Machine-learning estimates for possibly hypothetical materials (not first-principles results)

hexagonal InBi$_3$GeS$_7$ in P6$_3$, (20$\bar{2}$1) surface; ML-r²SCAN+rVV10; ionization energy: 5.40 eV
Na2Mo3O10 in C2/c; ML-r²SCANh; ε$_s$: 8.3
orthorhombic Y$_3$LaTe$_4$S$_2$ in Immm; ML-r²SCAN+rVV10; G-modulus: 25.4 GPa
orthorhombic Ga$_2$Ni$_3$Ge in Pmma; ML-DFT (r2SCAN); intraband plasma frequency: 5.12 eV
tetragonal Ni$_6$NAl in P4/mmm; ML-DFT (r2SCAN); intraband plasma frequency: 2.30 eV
trigonal InZrAs in P$\bar{3}$1m, (11$\bar{2}$2) surface; an ML model of the study of adsorption in HSE06+D4 (starting from r²SCAN's structures); energy of adsorption of hydrogen from D4-corrected HSE06: -0.24 eV
non-crystalline Ge$_{10}$Si$_{52}$Se$_{38}$ (at.%); ML-r²SCAN+rVV10 (remark: a learned potential made the glass); density: 3.45 g/cm3
PbWO$_4$(101) (scheelite structure) with a La(111) overlayer; ML-r²SCAN+rVV10 (remark: this method failed a lab check); interface separation energy: 1.68 J/m^2
tetragonal Ga$_2$SiO$_5$ in I4$_1$/amd, (001) surface, from the bulk band edges; ML-DFT (r2SCAN); ionization energy: 8.34 eV
Ba4Nb2TeO12 in R3m, interstitial H, in the growth that favours it most; ML-r²SCAN with HSE06 band edges (remark: further charges may be stable); defect formation energy with E$_F$ halfway between the VBM and CBM: 0.44 eV
monoclinic SnZn$_2$NaGeB$_3$As$_5$ in Cc; ML-DFT (r2SCAN); incompressibility: 68 GPa
monoclinic GaCa$_2$BaN$_3$ in P2$_1$/c; ML-DFT (r2SCAN); optical dielectric constant calculated with r2SCAN: 5.93
tetragonal Sn$_4$Sr$_3$RaO$_{12}$ in P4/mmm, oxygen vacancy hopping, ion charge: -2, path: the easiest; ML-r²SCAN on a learned potential's paths; activation energy for migration: 0.79 eV
Pm-3m HoTl(110) on P42/mmc PtS(101); ML-r²SCAN+rVV10 with HSE06 band edges (remark: this method failed a lab check; 4f levels left out); E$_c$ − E$_F$ at the interface: 0.60 eV
tetragonal AlInAs$_2$(112) [zincblende (110)]/cubic LaAlO$_3$(110) junction; ML-r²SCAN+rVV10 with HSE06 band edges; valence band offset E$_v$(film) − E$_v$(substrate): 3.61 eV
Sr0.5Pb0.5ZrO3/PbTiO3 on PbZr0.75Sn0.25O3(001); an ML model of a dielectric-dependent hybrid + spin-orbit coupling (remark: this method failed a lab check); valence band offset E$_v$(first layer) − E$_v$(second layer): -0.20 eV
SrHBr in P4/nmm, at 300 K; ML-DFT (r2SCAN); lattice thermal conductivity κ$_l$ in the absence of isotopic disorder: 3.2 W m⁻¹ K⁻¹
non-crystalline Si$_{0.38}$Ta$_{0.37}$Y$_{0.25}$O$_{1.03}$N$_{0.69}$; ML-DFT (r2SCAN) (remark: a learned potential made the glass); estimated band gap E$_g$ including band-tail states: 2.75 eV
non-crystalline Ta$_{20}$Ge$_{49}$Se$_{12}$S$_{19}$ (at.%); ML-r²SCAN with HSE06's shift (remark: a learned potential made the glass; this method failed a lab check); estimated Tauc-plot optical bandgap: 1.19 eV
orthorhombic ZnCu$_2$SiSeS$_3$ in Pmmn; ML-DFT (r2SCAN); optical dielectric constant calculated with r2SCAN: 7.08
hexagonal ZrHf$_5$C$_6$ in P$\bar{6}$2m, (10$\bar{1}$1) surface; an ML model of the study of adsorption in HSE06 (starting from r²SCAN's structures); E$_{ads}$(F) from HSE06: -2.09 eV
NiV2O6 in P2/m, (101) surface; ML-RPBE; *CH$_3$ adsorption energy ΔE from RPBE: 0.76 eV
B₂₁.₁Si₁₈.₇O₄₂.₈N₁₇.₅ glass; ML-r²SCAN with HSE06's shift (remark: a learned potential made the glass; this method failed a lab check); estimated Tauc-plot optical bandgap: 5.42 eV
trigonal Zn$_2$CaBaGe$_2$ in P$\bar{3}$m1; ML-DFT (r2SCAN); ΔH$_f$: -0.62 eV atom⁻¹
monoclinic Sn$_{12}$Ge$_4$AuF$_{31}$ in Pm, (001) surface; ML-r²SCAN+rVV10; ionization energy: 6.03 eV
Pd$_2$Si(11$\bar{2}$1) (Fe2P structure) with a Ni(001) overlayer; ML-r²SCAN+rVV10 (remark: this method failed a lab check); interface separation energy: 3.77 J/m^2
cubic Fe$_3$SiN in Pm$\bar{3}$m; ML-DFT (r2SCAN); G-modulus: 107 GPa
tetragonal NbP(001) on a rhombohedral Bi$_2$Se$_3$(0001) substrate; ML-r²SCAN+rVV10 with HSE06 band edges (remark: this method failed a lab check); E$_c$ − E$_F$ at the interface: -0.58 eV
In$_{0.3125}$Ga$_{0.6875}$As$_{0.375}$Sb$_{0.625}$–InAlP (In content 25%) heterointerface on InP(001); ML-HSE06 + spin-orbit coupling (remark: this method failed a lab check); conduction band offset E$_c$(second layer) − E$_c$(first layer): 0.04 eV
triclinic RuPdCu in P1; ML-DFT (PBEsol); room-temperature resistivity: 16.1 μΩ cm
amorphous SiO$_2$/HfO$_2$ with a mixed-oxide dipole layer (75% Yb, 25% Pr); ML-DFT (r2SCAN) (remark: a learned potential made the glass; this method failed a lab check; the HfO2 is largely crystalline); shift in threshold voltage: -0.359 V
Y6Pd2Si in P-62m, (30-32) surface; ML-DFT (r2SCAN); workfunction: 3.13 eV